These calculated values have been blurred a little, so none is exact

crystal & symmetry & case & theory & remark & result \\
\hline
wurtzite GaN & - & one Li atom in place of a host Ga atom immediately neighbouring S substituting for N & approximate HSE06 & - & binding energy (positive if they attract) (Li_Ga(-2) + S_N(+1) → Li_Ga–S_N(-1)) 1.55 eV \\
HfZrO4 & Pc & C-on-O substitution in the first coordination shell of Y occupying one Hf site, an ordered alloy & approximate HSE06 & - & association energy for C_O(0) + Y_Hf(-1) → C_O–Y_Hf(-1) -0.25 eV \\
wurtzite AlN & - & nearest-neighbour configuration of S at a site normally held by N and the N_i defect & approximate HSE06 & S_N–N_i(+4) has rearranged away from the named sites; S_N–N_i(+4) may not be converged & pair binding energy for a Fermi level at the valence band's top -0.64 eV \\
rhombohedral LaAlO3 & - & Ca at a La site next to Ca on the La site & approximate HSE06 & - & binding energy for Ca_La(0) + Ca_La(+1) → Ca_La–Ca_La(+1) 0.39 eV \\
corundum (Al2O3) & - & nearest-neighbour pair of substitutional Cl on the O site and Ga at a site normally held by Al & approximate HSE06 & - & binding energy for E_F pinned at the valence band's top -0.69 eV \\
Si-I & - & As on Si's site next to B on Si's site & approximate HSE06 & - & binding energy (positive if they attract) (As_Si(+1) + B_Si(-1) → As_Si–B_Si(0)) 0.57 eV \\
beta-Ga2O3 & - & In on Ga's site next to Ti on Ga's site & approximate HSE06 & - & fixed-charge binding energy (q = +1) 0.67 eV \\
4H-SiC & - & substitutional B on the Si site next to the C vacancy & approximate HSE06 & - & binding energy (positive if they attract) (B_Si(-1) + v_C(0) → B_Si–v_C(-1)) 1.24 eV \\